These calculated values have been blurred a little, so none is exact

diamond cubic Si, defect pair of substitutional S and substitutional S
functional: approximate HSE06
E(2+/+) - E_VBM: 0.68 eV

HfZrO4 (space group Pc), Ta on Hf's site next to interstitial H, an ordered alloy
functional: approximate HSE06
acceptor ionization energy (0/-): 4.56 eV

α-Al2O3, defect pair of C on the Al site and C on the Al site
functional: approximate HSE06
remark: the host may rearrange around C_Al–C_Al(0); C_Al–C_Al(0) may not be converged
E(0/2-) - E_VBM: 5.22 eV

α-quartz SiO2, defect pair of As on the Si site and As on the Si site
functional: approximate HSE06
remark: the host may rearrange around As_Si–As_Si(0)
E(2+/0) - E_VBM: 2.72 eV

monoclinic ZrO2 (space group P21/c), Cl on O's site next to Sr on Zr's site
functional: approximate HSE06
E(4+/3+) - E_VBM: -0.08 eV